According to ML-r²SCAN, orthorhombic Sr15Zn8Pd4PbAu2 in Immm, no. 71 has a product of bulk resistivity and mean free path (ρ_0λ) along the optimal axis of 23.4 ×10⁻¹⁶ Ω m². At the ML-r2SCAN+rVV10 level, AuSi2Sn2 in C2/m shows a product of bulk resistivity and mean free path (ρ_0λ) along the optimal axis of 15.8 ×10⁻¹⁶ Ω m². At the ML-r²SCAN level, VBi4Pd3 in I4/mmm shows a product of bulk resistivity and mean free path (ρ_0λ) along the optimal axis of 18.6 ×10⁻¹⁶ Ω m². At the ML-r2SCAN+rVV10 level, orthorhombic Sb3S4 in Cmmm, no. 65 shows a product of bulk resistivity and mean free path (ρ_0λ) along the optimal axis of 17.4 ×10⁻¹⁶ Ω m². At the ML-r²SCAN level, trigonal Nb3TiGe2Se2 in P3m1, no. 156 shows a product of bulk resistivity and mean free path (ρ_0λ) along the optimal axis of 16.2 ×10⁻¹⁶ Ω m². According to ML-r²SCAN, tetragonal AgCu2BiSe4 in I-42m, no. 121 has a product of bulk resistivity and mean free path (ρ_0λ) along the optimal axis of 24.8 ×10⁻¹⁶ Ω m². According to ML-r²SCAN, tetragonal Nb14MoPt in P4/mmm, no. 123 has a product of bulk resistivity and mean free path (ρ_0λ) along the optimal axis of 7.1 ×10⁻¹⁶ Ω m². At the ML-r²SCAN level, orthorhombic Sc4AsCS in Cmcm, no. 63 shows a product of bulk resistivity and mean free path (ρ_0λ) along the optimal axis of 17.2 ×10⁻¹⁶ Ω m². At the ML-r²SCAN level, Ni12Ru3Cs in Pmma shows a product of bulk resistivity and mean free path (ρ_0λ) along the optimal axis of 11.3 ×10⁻¹⁶ Ω m². According to ML-r²SCAN, tetragonal CeNb6Ni3PdRh5 in P4/mmm, no. 123 has a product of bulk resistivity and mean free path (ρ_0λ) along the optimal axis of 10.9 ×10⁻¹⁶ Ω m². At the ML-r²SCAN level, rhombohedral Ta4Ni5Zn in R-3m, no. 166 shows a product of bulk resistivity and mean free path (ρ_0λ) along the optimal axis of 11.9 ×10⁻¹⁶ Ω m². At the ML-r²SCAN level, VFePd4 in Pmmm shows a product of bulk resistivity and mean free path (ρ_0λ) along the optimal axis of 8.5 ×10⁻¹⁶ Ω m². At the ML-r²SCAN level, hexagonal NRh6Ge4 in P-6m2, no. 187 shows a product of bulk resistivity and mean free path (ρ_0λ) along the optimal axis of 19.1 ×10⁻¹⁶ Ω m². At the ML-r2SCAN+rVV10 level, tetragonal CaAgPd2 in P4/nmm, no. 129 shows a product of bulk resistivity and mean free path (ρ_0λ) along the optimal axis of 14.9 ×10⁻¹⁶ Ω m². At the ML-r²SCAN level, tetragonal MnGa6Cu3Ru9Au3 in P4/mmm, no. 123 shows a product of bulk resistivity and mean free path (ρ_0λ) along the optimal axis of 10.4 ×10⁻¹⁶ Ω m². According to ML-r²SCAN, monoclinic Mg2RhSn3 in Cm, no. 8 has a product of bulk resistivity and mean free path (ρ_0λ) along the optimal axis of 15.5 ×10⁻¹⁶ Ω m².